Machine-learning estimates, not calculations

the trigonal Ti₂O (101̄0)/orthorhombic SiSe₂ (010) interface was studied in ML-r2SCAN+rVV10 (remark: this method failed a lab check: work of separation), where its work of separation equals 2.8 J/m².

Within ML-r2SCAN+rVV10, the tetragonal CuAu (001)/tetragonal W₂B (001) interface is found to have a work of separation of 4.8 J/m².

Within ML-r2SCAN+rVV10, Pnma Ni2Ge(100) on I4/mmm Bi2O2Se(103) (remark: this method failed a lab check: work of separation) is found to have a work of separation of 1.3 J/m².

Within ML-r2SCAN+rVV10, the hexagonal Cd (101̄0)/cubic SrZrO₃ (110) interface (remark: this method failed a lab check: work of separation) is found to have a work of separation of 0.6 J/m².

R3m InSe(0001) on R-3m RbHoO2(0001) was studied in ML-r2SCAN+rVV10, where its work of separation equals 0.3 J/m².

Within ML-r2SCAN+rVV10, the cubic Nb₃Sn (111)/C15 ScNi₂ (111) interface is found to have a work of separation of 3.7 J/m².

the fcc Pt (100)/cubic TlBr (100) interface was studied in ML-r2SCAN+rVV10 (remark: this method failed a lab check: work of separation), where its work of separation equals 1 J/m².

the hexagonal Ru (0001)/hexagonal LaZn₅ (0001) interface was studied in ML-r2SCAN+rVV10, where its work of separation equals 4.1 J/m².